ZnInGaSe2Te2 (space group C2), temperature: 300 K / ML-r2SCAN / lattice thermal conductivity κ_pure of isotopically pure material: 5 W m⁻¹ K⁻¹
Na3LaBi2S6 (space group C2/m), temperature: 300 / ML-r2SCAN / average lattice thermal conductivity κ_L at 300 K without isotope scattering (Boltzmann transport equation, r2SCAN): 1.3 W m⁻¹ K⁻¹
LiSiBiO4 (space group I-4) / ML-r2SCAN / average lattice thermal conductivity κ_L at 300 K without isotope scattering (Boltzmann transport equation, r2SCAN): 2.6 W m⁻¹ K⁻¹
ferroelectric Sn2P2S6, temperature: 300 K / ML-r²SCAN+rVV10 / lattice thermal conductivity κ_pure of isotopically pure material: 0.7 W m⁻¹ K⁻¹